Estimated by a model fitted to DFT

Fm-3m Pb(100) on P4/mmm K2PdCl4(201); ML-estimated r2SCAN+rVV10 (remark: this method failed a lab check: work of separation); ideal work of separation: 0.3 J m-2
PbTiO3 (100) (P4mm) on an OsSb2 (010) (Pnnm) substrate; ML-estimated r2SCAN+rVV10; ideal work of separation: 0.6 J m-2
LaPb3 (100) (Pm-3m) on a RbLaO2 (0001) (R-3m) substrate; ML-estimated r2SCAN+rVV10 (remark: this method failed a lab check: work of separation); ideal work of separation: 0.4 J m-2
Mn2Au (001) (I4/mmm) on a Ba3SiO5 (001) (I4/mcm) substrate; ML-estimated r2SCAN+rVV10 (remark: this method failed a lab check: work of separation); ideal work of separation: 0.9 J m-2